ML-r²SCAN predicts that orthorhombic CuInO(AsO4) (Pnnm, No. 58) has an electron Fröhlich coupling constant of 5.